Estimated by a model fitted to DFT

Calculations on Fm-3m Fe3Si(111) covered by P6_3/mmc Ti2AlN(0001) with ML-estimated r2SCAN+rVV10 yield a work of interfacial separation of 4.2 J m⁻².
Calculations on P6_3/mmc Hf3Al3C5(0001) covered by P6/mmm YCu5(0001) with ML-estimated r2SCAN+rVV10 yield a work of interfacial separation of 2.99 J m⁻².
Calculations on Cmcm Pd3S(001) covered by R-3m PdCoO2(0001) with ML-estimated r2SCAN+rVV10 yield a work of interfacial separation of 3.46 J m⁻².
With ML-estimated r2SCAN+rVV10, we obtain for P6_3/mmc AgAlO2(10-10) covered by Pm-3m BaMoO3(110) (remark: this method failed a lab check: work of separation) a work of interfacial separation of 0.95 J m⁻².
Calculations on NiAl(110) on top of Ta2C(0001) with ML-estimated r2SCAN+rVV10 (remark: this method has passed no lab check, and failed one on pairs that react) yield a work of separation (WoS) of 4.5 J m⁻².
With ML-estimated r2SCAN+rVV10, we obtain for I4_1/amd Sn(101) covered by P6_3/mcm Ti5Si3(10-11) a work of interfacial separation of 2.52 J m⁻².
With ML-estimated r2SCAN+rVV10, we obtain for Pna2_1 MgSiN2(100) covered by P4_2/mnm MoO2(100) (remark: this method failed a lab check: work of separation) a work of interfacial separation of 2.19 J m⁻².
Calculations on Pnma Ba3GeO(010) covered by P6_3/mmc Ti2GaN(0001) with ML-estimated r2SCAN+rVV10 (remark: this method failed a lab check: work of separation) yield a work of interfacial separation of 1.65 J m⁻².
With ML-estimated r2SCAN+rVV10, we obtain for Pm-3m PrCd(100) covered by P-3m1 Ni2In3(10-10) a work of interfacial separation of 2.62 J m⁻².
Calculations on Fddd TiSi2(010) covered by I4/mcm Hf2Ge(101) with ML-estimated r2SCAN+rVV10 yield a work of interfacial separation of 3.21 J m⁻².
With ML-estimated r2SCAN+rVV10, we obtain for Im-3m Ta(111) covered by P6_3/mmc Sr(0001) a work of interfacial separation of 2.05 J m⁻².
With ML-estimated r2SCAN+rVV10, we obtain for P-3m1 La2O2S(0001) covered by Pbam Y4C5(010) (remark: this method failed a lab check: work of separation) a work of interfacial separation of 1.52 J m⁻².